Estimated by a model fitted to DFT

* Fm3̄m Au(100)/P4/nmm SrHBr(001): estimated r2SCAN+rVV10 (remark: this method failed a lab check: work of separation) work of separation (WoS) 0.45 J/m^2
* R3̄m Ba₃P₂O₈(0001)/Pnma NdBO₃(011): estimated r2SCAN+rVV10 work of separation (WoS) 1.18 J/m^2
* R-3m Sb(01-15) on Fm-3m HoTe(100): estimated r2SCAN+rVV10 work of separation (WoS) 0.78 J/m^2
* P63/mmc Nb2GaC(0001) on I4/mmm NbGa3(101): estimated r2SCAN+rVV10 work of separation (WoS) 4.08 J/m^2
* F4̄3m AlSb(110)/Pnma MgB₄(101): estimated r2SCAN+rVV10 work of separation (WoS) 1.47 J/m^2
* R-3 ScCl3(0001) on P42/nmc ZrO2(101): estimated r2SCAN+rVV10 work of separation (WoS) 0.32 J/m^2
* P63/mmc Ti2GaC(0001) on Pmmn Cu3Al(001): estimated r2SCAN+rVV10 work of separation (WoS) 4.1 J/m^2
* I4/mcm V₅Si₃(101)/Pm3̄m HoRh(110): estimated r2SCAN+rVV10 work of separation (WoS) 3.4 J/m^2
* Pm3̄m PrHg(110)/I4/mmm SrO₂(001): estimated r2SCAN+rVV10 (remark: this method failed a lab check: work of separation) work of separation (WoS) 2.91 J/m^2
* Pbcn Mo₂C(010)/Fm3̄m Pt(110): estimated r2SCAN+rVV10 work of separation (WoS) 4.9 J/m^2
* Fm3̄m RbF(100)/P4/nmm ThOS(001): estimated r2SCAN+rVV10 work of separation (WoS) 0.35 J/m^2
* Pmmn CrSBr(001)/Cmc2₁ Si₂N₂O(100): estimated r2SCAN+rVV10 work of separation (WoS) 0.41 J/m^2
* Pm-3m LaPd3(110) on Cmcm YSi(111): estimated r2SCAN+rVV10 work of separation (WoS) 2.9 J/m^2
* P6₃/mmc Ti₃Al(0001)/P6/mmm YSi₂(101̄0): estimated r2SCAN+rVV10 work of separation (WoS) 3.16 J/m^2
* R3̄m KDyS₂(0001)/P4/nmm AgLaOS(001): estimated r2SCAN+rVV10 work of separation (WoS) 0.99 J/m^2
* Pm-3m NdCd(100) on P6/mmm LaCu2(0001): estimated r2SCAN+rVV10 work of separation (WoS) 2.61 J/m^2